Properties predicted by machine learning for possibly hypothetical materials

Q: What does ML-r²SCAN+rVV10 with HSE06 band edges give for Sr₃Ti₂O₇(001) [I4/mmm] covered by Re(101̄1) [P6₃/mmc] (remark: this method failed a lab check)?
A: The electron barrier is 0.0 eV.

Task: estimate the ML model of a learned potential result for non-crystalline Si₆As₆S₈₈ (at.%).
Answer: density 2.0 g/cm³

Task: estimate the ML-r²SCAN+rVV10 result for PtAl(100) [P2₁3]/Ni₃Ge(100) [Pm3̄m] (remark: this method failed a lab check).
Answer: work of separation 3.9 J/m²

Task: estimate the ML-r2SCAN meta-GGA result for a neutral missing O atom in OSn (space group No. 225) (O-rich chemical potentials).
Answer: formation energy 3.7 eV

Q: What does ML-r²SCAN with hybrid band edges give for amorphous In0.7Sc0.3O1.5 on monolayer WSe2 (remark: a learned potential made the glass; this method failed a lab check)?
A: The electron barrier is -0.7 eV.

Task: estimate the ML-r2SCAN meta-GGA result for amorphous SiO2/HfO2 with an oxide layer of 50% Lu and 50% Zr (remark: a learned potential made the glass; this method failed a lab check; the HfO2 is largely crystalline).
Answer: threshold shift -0.14 V

Task: estimate the ML-r²SCAN with HSE06 band edges result for Yb3Ge5 on AlN(10-10) (remark: this method failed a lab check).
Answer: electron barrier 2.5 eV

Task: estimate the ML model of a dielectric-dependent hybrid + spin-orbit coupling result for the β-(AlₓGa₁₋ₓ)₂O₃ (x = 0.75)/β-Al₀.₇₅In₀.₅Ga₀.₇₅O₃ heterojunction, strained to β-AlGaO₃ (010) (remark: this method failed a lab check).
Answer: electron barrier from the first layer into the second -1.7 eV